ML estimates for materials that may not exist:

We ran ML-r2SCAN+rVV10 on C13H9LuF2N2O (Cc, monoclinic) and found that its hole mass is 8.2 m_e.

We ran ML-r2SCAN+U on H2O5V2 (C2/m, monoclinic) and found that its hole mass is 3.8 m_e.

We ran ML-r²SCAN on LiB3O2N2 (Cm) and found that its hole mass is 1.38 m_e.

We ran ML-r2SCAN+rVV10 on BiLiPbS3 (P21/m, monoclinic) and found that its hole mass is 0.78 m_e.